Learned estimates of DFT results for real and hypothetical materials:

With ML-r²SCAN+rVV10, we obtain for amorphous Al61Cu39 oxide (remark: a learned potential made the glass) a formation energy per atom (E<sub>form</sub>) of -2.57 eV/atom. Calculations on La<sub>5</sub>Mg<sub>4</sub>Ag [P4/mmm, #123] with ML-r2SCAN yield a formation enthalpy of -0.13 eV/atom. Calculations on BaHfN<sub>2</sub> (001) with a perovskite CaSnO<sub>3</sub> (010) overlayer with ML-r²SCAN+rVV10 (remark: this method failed a lab check) yield a work per unit area to separate the interface into two free surfaces of 3.05 J/m^2. Calculations on amorphous germanium boron oxide (Ge<sub>0.7</sub>B<sub>0.3</sub>O<sub>1.85</sub>) with ML-r2SCAN (remark: a learned potential made the glass) yield a dielectric constant κ (static) of 5.03.